Crystal; Method; Unrelaxed work of separation W_sep [J m⁻²]
1L-HfS2 in contact with HfTe2; ML-r2SCAN+rVV10; 0.22
1L-ZrSe2 in contact with Nb (110); ML-r2SCAN+rVV10; 2.16
monolayer ZrS2 on VTe2; ML-r2SCAN+rVV10; 0.28
1L-ZrNCl in contact with Ru (0001); ML-r2SCAN+rVV10; 0.48
monolayer ZrS2 on Re(10-10); ML-r2SCAN+rVV10; 2.69
1L-WSe2 in contact with Pt3Sn (111); ML-r2SCAN+rVV10; 0.79
1L-ZrS3 in contact with TiN (100); ML-r2SCAN+rVV10; 1.31
1L-MoSi2N4 in contact with Bi (0001); ML-r2SCAN+rVV10; 0.24
1L-MoSSe (Se side down) in contact with Cu3Au (111); ML-r2SCAN+rVV10; 0.75
1L-phosphorene in contact with Pd (110); ML-r2SCAN+rVV10; 3.29
1L-GaTe in contact with Ga (010); ML-r2SCAN+rVV10; 0.41
1L-BiOCl in contact with Tl (10-10); ML-r2SCAN+rVV10; 0.30
1L-GeSe in contact with Ni (111); ML-r2SCAN+rVV10; 2.09
1L-α-In2Se3 (tetrahedral In down) in contact with TiTe2; ML-r2SCAN+rVV10; 0.24
1L-ZrS3 in contact with ZrSiTe; ML-r2SCAN+rVV10; 0.28
1L-SnS2 in contact with TiN (100); ML-r2SCAN+rVV10; 1.21